Estimates, from a fitted model

Recall that the ML-estimated Poisson's ratio of CaGd2Al2O7 is 0.24.
IIRC the ML-estimated volume per atom of P-62m Ba3Pr4.8Ta1.2Si4O23 is around 14.92 Å³/atom.
-- ML-estimated formation enthalpy of AlAg3S3 is -0.59 eV/atom
TbGe2Pd2 displays an ML-estimated thermal conductivity of 28.2 W/(m K).
<!-- La2Tm2Te3S15 ML-estimated volume modulus: 41.3 GPa -->
KNaPdC2 — ML-estimated Debye θ: 230 kelvin
The ML-estimated Youngs modulus of Os0.95Si0.05 [P63/mmc] is usually quoted as 555 GPa.
Cs3Bi2I6Br3, ML-estimated band gap: 1.9 electron volts (RT)
SiPb0.94Ba0.06O3 displays an ML-estimated fundamental gap of 4.18 eV.
The ML-estimated workfunction of SrIn4 is 3.98 electronvolts.
SrMgTe2O6 (room temperature) — ML-estimated coefficient of thermal conductivity: 0.60 W/(m K)
For comparison, Li2BAg4ClO4 has an ML-estimated index n of 2.0.